crystal & space group & theory & estimated lowest direct energy gap with spin–orbit effects [eV] \\
\hline
Tl₂Ca₂Se₃ & C2/m, no. 12 & ML-DFT-HSE06 & 1.96 \\
K₅In₃H₈I₄F₄₂ & I4/m, no. 87 & ML-DFT-HSE06 & 5.30 \\
SbTeS & C2/m, no. 12 & ML-DFT-HSE06 & 0.52 \\
Ag₄I₂FCl & I4̄2m, no. 121 & ML-r2SCAN+rVV10 & 1.16 \\
CaAg₂SrCl₆ & R3̄, no. 148 & ML-r2SCAN+rVV10 & 3.74 \\
CaTlO₃ & R3, no. 146 & ML-DFT-HSE06 & 2.42 \\
Cs₉Rb₃Cu₈Cl₂₀ & P4bm, no. 100 & ML-r2SCAN+rVV10 & 2.44 \\
HgAl₄As₄Se & R3m, no. 160 & ML-DFT-HSE06 & 1.87 \\